Surrogate-model predictions

According to ML-r²SCAN+rVV10, Pm-3m YPd3(100) on P-62m CaP(10-10) (remark: this method failed a lab check: work of separation) has an ideal work of separation (W_sep) of 2.45 J/m2.
At the ML-r²SCAN+rVV10 level, a gold (001)/indium oxide (0001) (corundum structure) stack (remark: this method failed a lab check: a work of adhesion's change between two substrates) shows a separation work of 1.13 J/m2.
According to ML-r²SCAN+rVV10, a tin (100)/V-ended trivanadium silicide (001) (A15 type) stack (remark: this method has passed no lab check, and failed one on pairs that react) has a separation work of 2.66 J/m2.
According to ML-r²SCAN+rVV10, RbNdS2 (10-11)/cubic gallium nitride (110) has an ideal work of separation (W_sep) of 0.53 J/m2.